Rough figures, taken from calculations and perturbed at random

[approximate HSE06] monoclinic HfO2, extra, interstitial F atom beside Ba substituting for Hf (remark: Ba_Hf–F_i can rearrange into a lower defect; F_i can rearrange into a lower defect): binding energy (positive if they attract) (Ba_Hf(-2) + F_i(-1) → Ba_Hf–F_i(-3)) = 0.42 eV